# ML estimates for materials that may not exist (not calculations)

With ML-DFT (r2SCAN), we obtain for the neutral point defect V_Rh in RhRuYZr (No. 216) (Rh-rich growth conditions) a unrelaxed formation energy of 2.25 eV.
Calculations on the neutral point defect V_Zr in CGa3Mn9Mo4Zr6 (No. 1) (Zr-rich growth conditions) with ML-DFT (r2SCAN) yield a unrelaxed formation energy of 3.65 eV.
With ML-r2SCAN+rVV10, we obtain for the neutral point defect V_S in Cu3Ga4PS6 (No. 146) (S-rich growth conditions) a unrelaxed formation energy of 3.87 eV.
Calculations on a neutral Ta vacancy in TiTaN2 (R-3m) (Ta-rich) with ML-DFT (r2SCAN) yield a unrelaxed formation energy of 0.99 eV.
Calculations on the neutral point defect V_Sm in H2Sm (No. 225) (Sm-rich growth conditions) with ML-DFT (r2SCAN) yield a unrelaxed formation energy of 4.38 eV.
With ML-r2SCAN+rVV10, we obtain for a neutral La vacancy in Zr3LaSb2 (Ibam) (La-rich) a unrelaxed formation energy of 3.03 eV.
With ML-DFT (r2SCAN), we obtain for the neutral point defect V_Ag in AgIn2Mg3 (No. 123) (Ag-rich growth conditions) a unrelaxed formation energy of 0.69 eV.
Calculations on the neutral point defect V_S in Ag2CdGeS4 (No. 121) (S-rich growth conditions) with ML-DFT (r2SCAN) yield a unrelaxed formation energy of 2.99 eV.
Calculations on a neutral Co vacancy in Co3BO6 (Pa-3) (Co-rich) with ML-DFT (r2SCAN) yield a unrelaxed formation energy of 5.4 eV.
With ML-DFT (r2SCAN), we obtain for the neutral point defect V_Sn in LaSc4Sn5 (No. 123) (Sn-rich growth conditions) a unrelaxed formation energy of 1.34 eV.
Calculations on the neutral point defect V_Ag in Ag3Cr5 (No. 140) (Ag-rich growth conditions) with ML-DFT (r2SCAN) yield a unrelaxed formation energy of 1.01 eV.
Calculations on the neutral point defect V_O in Ba2Mo6O29SZr3 (No. 11) (O-rich growth conditions) with ML-DFT (r2SCAN) yield a unrelaxed formation energy of 3.74 eV.
With ML-DFT (r2SCAN), we obtain for the neutral point defect V_Sr in AuBa2Sr (No. 63) (Sr-rich growth conditions) a unrelaxed formation energy of 1.44 eV.
With ML-DFT (r2SCAN), we obtain for the neutral point defect V_C in Bi3C2Y7 (No. 65) (C-rich growth conditions) a unrelaxed formation energy of 1.61 eV.
Calculations on the neutral point defect V_O in GeInO5Y (No. 55) (O-rich growth conditions) with ML-DFT (r2SCAN) yield a unrelaxed formation energy of 4.92 eV.
With ML-DFT (r2SCAN), we obtain for the neutral point defect V_Mo in CrMo4Pt6Rh3 (No. 156) (Mo-rich growth conditions) a unrelaxed formation energy of 2.32 eV.